These calculated values have been blurred a little, so none is exact.

Property: ε(2+/+) − E<sub>v</sub>; system: a complex of Al substituting for In and N substituting for O in bixbyite In<sub>2</sub>O<sub>3</sub> (Ia-3, #206); approximate PBE0 value: about 2.47 eV.
The predicted ε(2+/+) − E<sub>v</sub> for O vacancy in rhombohedral LaAlO3 (R-3c), using approximate PBE0, is about 3.86 eV.
For the ε(−/2−) − E<sub>v</sub> of a complex of F substituting for O and Ge substituting for Y in bixbyite Y<sub>2</sub>O<sub>3</sub>, approximate r²SCAN yields about 4.59 eV.
Here the ε(2+/+) − E<sub>v</sub> for a complex of Be substituting for Ga and Cl substituting for O in beta-Ga<sub>2</sub>O<sub>3</sub> (C2/m, #12) is given by approximate HSE as about 0.48 eV.
The predicted ε(+/−) − E<sub>v</sub> for a complex of N substituting for O and a missing O atom in rutile GeO<sub>2</sub> (P4<sub>2</sub>/mnm, #136), using approximate PBE0, is about 3.21 eV.
Here the ε(0/−) − E<sub>v</sub> for a complex of Y substituting for Hf and the F interstitial in baddeleyite-type HfO<sub>2</sub> (remark: Y_Hf–F_i(0) can rearrange into a lower defect; the host may rearrange around Y_Hf–F_i(0); the host may rearrange around Y_Hf–F_i(-1); Y_Hf–F_i can rearrange into a lower defect) is given by approximate HSE as about 0.8 eV.
When a hafnium–oxygen divacancy in m-HfO<sub>2</sub> is treated with approximate HSE, the ε(2−/3−) − E<sub>v</sub> is 5.09 eV.
Estimated ε(2+/+) − E<sub>v</sub> for a complex of Si substituting for Ge and Y substituting for Ge in hexagonal GeO<sub>2</sub> (remark: Si_Ge–Y_Ge can rearrange into a lower defect; the host may rearrange around Si_Ge–Y_Ge(+1); the host may rearrange around Si_Ge–Y_Ge(+2)) (approximate HSE): about 0.23 eV.
Approximate HSE | a complex of In substituting for Cd and a missing Te atom in sphalerite-type CdTe | ε(+/−) − E<sub>v</sub> | about 1.70 eV
Our approximate r²SCAN estimate of the ε(6+/4+) − E<sub>v</sub> for a complex of C substituting for O and Ga substituting for In in bixbyite In<sub>2</sub>O<sub>3</sub> (remark: C_O–Ga_In(+6) may not be converged) is 0.69 eV.
When F on C's site next to Ti on Si's site in 4H-SiC (P63mc) is treated with approximate HSE, the ε(+/0) − E<sub>v</sub> is about 2.29 eV.
